Estimated by a model fitted to DFT

Formula, Space group, Case, Theory, Remark, Result
diamond (C), -, Cu interstitial adjacent to O at a substitutional site, estimated HSE, -, binding energy (positive if they attract) (Fermi level at mid-gap) 2.59 eV
monoclinic ZrO₂, P2₁/c, substitutional Zn impurity at the Zr site adjacent to a substitutional In impurity at the Zr site, ML-HSE, shallow levels aren't counted, transition level above valence band (-1/-3) 1.62 eV
monoclinic HfO2, P21/c, Re on Hf's site next to interstitial Li, surrogate HSE, -, binding energy (positive if they attract) (Re_Hf(-1) + Li_i(+1) → Re_Hf–Li_i(0)) 0.6 eV
beta-Ga2O3, C2/m, interstitial Be next to interstitial Li, surrogate HSE, -, binding energy (positive if they attract) (Be_i(+2) + Li_i(+1) → Be_i–Li_i(+3)) -0.56 eV